## ZnCuSi (P-62m), Cu_Si + Si_Cu antisite pair, charge: 0
ML-r2SCAN results
swap energy ΔE_swap for two nearby atoms: 0.45 eV

## a-HfO2 covered by Ir3W
ML-r2SCAN results
remark: a learned potential made the glass; this method failed a lab check
effective work function (EWF): 4.53 eV

## Hf2PdZnGe2 (Pmc21)
ML-r2SCAN results
ΔEf: -0.62 eV/atom

## Zr(NO3)2(OH)2·2H2O (C2/c)
ML-r2SCAN+rVV10 results
modulus of elasticity in shear: 14.5 GPa

## Ag2Ni2Mn3FeBa2(PO4)6 (C2)
ML-r2SCAN+U results
ΔEf: -2.35 eV/atom

## ordered ZnSiSb0.5As1.5 (C2), Fe replacing Zn (FeZn)
ML-r2SCAN with HSE06 band edges results
remark: further charges may be stable
(0/+) CTL above the VBM: 0.06 eV

## PbMn(SO4)2 (101) surface (P43212)
ML-r2SCAN results
ionisation energy: 6.34 eV

## Be2CuO3 (015) surface (Immm), from the bulk band edges
ML-r2SCAN results
ionisation energy: 5.65 eV

## antimony (01-12)–single-layer tin monoxide interface
ML-r2SCAN+rVV10 results
work of adhesion W_adh for rigid separation: 0.30 J m-2

## amorphous As43P10Sb12S35
ML-r2SCAN with HSE06's shift results
remark: a learned potential made the glass; this method failed a lab check
predicted optical band gap Eg from the Tauc plot: 1.15 eV

## cubic copper(I) iodide (110) on a Ca3BiN (110) substrate
ML-r2SCAN+rVV10 with HSE06 band edges results
VBM of CuI relative to Ca3BiN: -1.95 eV

## amorphous Al2O3–SiO2–Li2O (49.6 mol% Al2O3, 34.7 mol% SiO2, 15.7 mol% Li2O)
ML-r2SCAN+rVV10 results
remark: a learned potential made the glass
density (d): 2.73 g/cc

## pyrochlore Tm2Ti2O7
ML-r2SCAN+rVV10 results
remark: 4f levels left out
predicted bandgap energy: 3.21 eV

## La3Mg7Ni22Ge16 (R3m)
ML-r2SCAN results
electrical resistivity at 300 K: 52 μΩ-cm

## a-HfO2 covered by Cd3Ta
ML-r2SCAN results
remark: a learned potential made the glass
work of adhesion Wad for rigid separation: 0.85 J m-2

## LaIn2Zn (Fm-3m)
ML-r2SCAN results
predicted bandgap energy: 0.00 eV

## YRhMoO6 (P-31c)
ML-r2SCAN results
κL (avg., isotopically pure, 300 K, r2SCAN-BTE): 5.8 W/m·K

## amorphous SiO2–Ta2O5–La2O3–TiO2 (58.1 mol% SiO2, 23 mol% Ta2O5, 12.2 mol% La2O3, 6.8 mol% TiO2)
ML-HSE06 results
remark: a learned potential made the glass
predicted band gap including tail states: 4.98 eV

## amorphous Y47B38H15 (at.%, 2.411 g/cm3)
ML-r2SCAN results
remark: a learned potential made the glass
low-frequency dielectric constant: 15.8

## Ca2LaCe5Te8 (P-1)
ML-r2SCAN+rVV10 results
predicted bandgap energy: 0.00 eV

## Zr5Ga2Ge (I4/mcm)
ML-r2SCAN results
predicted bandgap energy: 0.00 eV

## Sn2ClF3 (P213)
ML-r2SCAN results
modulus of elasticity in shear: 9.3 GPa

## film of calcium (100) on cubic niobium nitride (100)
ML-r2SCAN+rVV10 results
remark: this method failed a lab check
interface separation energy: 1.39 J m-2

## amorphous Co40N50Ta10
ML-r2SCAN results
remark: a learned potential made the glass
ΔE_form: -0.11 eV/atom

## Ba0.5Sr0.5Sn0.25Ti0.75O3/PbSnO3 on GdScO3(001)
an ML model of a dielectric-dependent hybrid + SOC results
remark: this method failed a lab check
VBM of Ba0.5Sr0.5Sn0.25Ti0.75O3 relative to PbSnO3: -0.52 eV

## TiPdGe on AlGaN2(000-1)
ML-r2SCAN with HSE06 band edges results
remark: this method failed a lab check
ΦBn: 1.62 eV

## BaPdGe (P213)
ML-PBEsol results
electrical resistivity at 300 K: 47 μΩ-cm

## β-Al1.25Ga0.75O3/β-Al0.75In0.25GaO3 on β-Ga2O3(001)
an ML model of a dielectric-dependent hybrid + SOC results
remark: this method failed a lab check
VBM of β-Al1.25Ga0.75O3 relative to β-Al0.75In0.25GaO3: -0.15 eV

## Ru2WAl (Fm-3m), (221) surface
ML-r2SCAN results
surface energy σ: 2.52 J m-2

## Ni4Sb6N12S (I-43m), neutral Ni vacancy (VNi), in the nickel-rich limit
ML-r2SCAN results
formation enthalpy: 2.22 eV

## NdNi2Ge2 (I4/mmm), (103) surface
ML-RPBE results
ΔE_H (RPBE): 0.03 eV

## scandium in copper at 450 K
ML-r2SCAN results
Gibbs energy of GB segregation: -0.86 eV